Compound  Space group  Case  Theory  Remark  Result
non-crystalline Sr0.7Si0.3O0.79N0.34  -  -  ML-r2SCAN  a learned potential made the glass  formation energy -2.40 eV/atom
SrGe2O5  No. 5  Sr vacancy migration, ion charge: 2, path: the easiest  ML-r2SCAN on a learned potential's paths  -  migration barrier 3.20 eV
NaBr(100) grown on Cu2HgSiTe4(110), coincidence cell 2  -  -  ML-r2SCAN+rVV10  this method failed a lab check  work of separation 0.21 J/m²
CsGaP2  No. 4  (011) slab  ML-r2SCAN  -  surface energy 0.28 J/m²
Ca2Cd5  C2/m  -  ML-r2SCAN+rVV10  -  predicted band gap 0.00 eV
Bi2TiO5  Cmcm  V on Bi's site  ML-HSE06  further charges may be stable  transition level above valence band (+1/0) 1.95 eV
P42/nmc Nb4O5(100) on Ia-3 Lu2O3(110)  -  -  ML-r2SCAN+rVV10  this method failed a lab check  work of separation 2.42 J/m²
AlSiO3  No. 162  F_O center  ML-HSE06  further charges may be stable  transition level above valence band (0/-1) 4.96 eV
CaW4Sn3O12  No. 2  -  ML-PBEsol  -  shear modulus 35.1 GPa
CrTiTe4  No. 12  -  ML-PBEsol  -  shear modulus 16.0 GPa
K(110)/AlF3(10−10) (rhombohedral trifluoride type) stack  -  -  ML-r2SCAN+rVV10 with HSE06 band edges  -  electron barrier 1.66 eV
Rh4RuAu2  No. 139  -  ML-r2SCAN  -  shear modulus 85 GPa